# Approximate values from a learned model (not simulated directly)

monoclinic rubidium cerium neodymium sulfide Rb₂CeNd₂S₆ (space group P2₁) by ML-r2SCAN+rVV10 -> valence-band density-of-states effective mass 4.3 m_e
trigonal CoScSeO₆ (space group P312) by ML-r2SCAN+U -> valence-band density-of-states effective mass 10.3 m_e
C21H16ClNO (space group P-1) by ML-r2SCAN+rVV10 -> valence-band density-of-states effective mass 8.0 m_e
BaMnF4 (space group P4/nbm) by ML-r2SCAN+U -> valence-band density-of-states effective mass 18.8 m_e
orthorhombic cesium cadmium scandium sulfide CsCdScS₂ (space group Cmme) by ML-r2SCAN+rVV10 -> valence-band density-of-states effective mass 2.17 m_e
tetragonal V₃NdI₄O₁₆ (space group I4̄) by ML-r²SCAN -> valence-band density-of-states effective mass 8.8 m_e
orthorhombic francium lutetium silver fluoride Fr₃LuAg₂F₁₀ (space group Pbcm) by ML-r²SCAN -> valence-band density-of-states effective mass 6.7 m_e
YAgP2As6 (space group P-31c) by ML-r2SCAN+rVV10 -> valence-band density-of-states effective mass 1.46 m_e